Machine-learning estimates, not calculations

- bct In(001)/trigonal ZrSe₂(0001) interface: estimated r2SCAN+rVV10 (remark: this method failed a lab check: work of separation) work of separation per unit area 0.48 J m⁻²